Surrogate-model predictions

[ML-predicted r2SCAN+rVV10] HfSiS(001)/GeS(100) stack (remark: this method failed a lab check: work of separation): work of separation = 0.33 J/m²
[ML-predicted r2SCAN+rVV10] LuIr2(100)/Pt2Si3(10-10) stack: work of separation = 3.54 J/m²
[ML-predicted r2SCAN+rVV10] Cr3Si(100)/NaBr(100) stack (remark: this method failed a lab check: work of separation): work of separation = 0.65 J/m²
[ML-predicted r2SCAN+rVV10] P63/mmc Tb(0001) on R-3m PtCoO2(01-12): work of separation = 4.15 J/m²